These calculated values have been blurred a little, so none is exact.

For the transition level ε(4+/2+) measured from the VBM for a pair made of a silicon-on-nitrogen antisite defect and carbon incorporated on the nitrogen sublattice in beta-trisilicon tetranitride (P63/m, No. 176) (remark: the host may rearrange around C_N–Si_N(+4); C_N–Si_N(+4) may not be converged; the host may rearrange around C_N–Si_N(+2)), the approximate PBE0 value is 0.4 eV.
The value we adopt for the approximate hybrid DFT (HSE06) transition level ε(3+/2+) measured from the VBM of a pair made of a zinc-on-gallium antisite defect and nitrogen incorporated on the oxygen sublattice in indium gallium zinc oxide (P2/m, No. 10, an ordered alloy) (remark: N_O–Zn_Ga(+3) may not be converged; the host may rearrange around N_O–Zn_Ga(+2)) is 1.76 eV.
For Hf on Al's site next to Mg on Al's site in rhombohedral LaAlO3 (R-3c), the approximate hybrid DFT (HSE06) transition level ε(2+/+) measured from the VBM is about 0.07 eV.
With exchange and correlation described by approximate hybrid DFT (HSE06), the transition level ε(−/2−) measured from the VBM for a pair made of titanium incorporated on the aluminum sublattice and hafnium incorporated on the aluminum sublattice in wurtzite aluminium nitride (remark: at or just beyond a band edge in HSE06) is 5.6 eV.
Here the transition level ε(2+/+) measured from the VBM for S on Si's site next to Te on Si's site in diamond cubic Si (Fd-3m) is given by approximate hybrid DFT (HSE06) as about 0.9 eV.
Modelling magnesium incorporated on the silicon sublattice in alpha-quartz silicon(IV) oxide (remark: the host may rearrange around Mg_Si(0)) with approximate DFT (r2SCAN), one finds that the transition level ε(0/−) measured from the VBM is about 1.55 eV.
Our approximate hybrid DFT (HSE06) estimate of the transition level ε(−/3−) measured from the VBM for a pair made of a germanium monovacancy and phosphorus incorporated on the germanium sublattice in hexagonal germanium(IV) oxide (remark: P_Ge–v_Ge(-3) may not be converged; P_Ge–v_Ge can rearrange into a lower defect) is 4.7 eV.
The transition level ε(+/0) measured from the VBM that approximate PBE0 assigns to a pair made of fluorine incorporated on the oxygen sublattice and aluminum incorporated on the scandium sublattice in cubic scandium sesquioxide is about 5.08 eV.
Approximate DFT (r2SCAN) transition level ε(0/2−) measured from the VBM for a pair made of a hydrogen interstitial and a nitrogen monovacancy in sinoite (disilicon dinitride oxide) (remark: v_N–H_i(0) can rearrange into a lower defect; v_N–H_i can rearrange into a lower defect): about 4.26 eV.
At the approximate DFT (r2SCAN) level, the transition level ε(+/0) measured from the VBM for a pair made of oxygen incorporated on the nitrogen sublattice and aluminum incorporated on the boron sublattice in h-boron nitride (P63/mmc, No. 194) is 3.44 eV.
Approximate hybrid DFT (HSE06) puts the transition level ε(3−/4−) measured from the VBM for a pair made of beryllium incorporated on the silicon sublattice and beryllium incorporated on the silicon sublattice in 4H-carborundum (remark: Be_Si–Be_Si(-4) may not be converged; Be_Si–Be_Si can rearrange into a lower defect) at 2.88 eV.
The transition level ε(2+/+) measured from the VBM for a pair made of a native oxygen interstitial and fluorine incorporated on the oxygen sublattice in hafnium zirconate (Pc, No. 7, an ordered alloy) (remark: the host may rearrange around F_O–O_i(+2); the host may rearrange around F_O–O_i(+1)), according to approximate PBE0, is 1.5 eV.
The short answer is that the approximate hybrid DFT (HSE06) transition level ε(−/2−) measured from the VBM for Al on B's site next to a vacancy of B in h-BN (P63/mmc) (remark: Al_B–v_B(-2) has rearranged away from the named sites) is 2.60 eV.
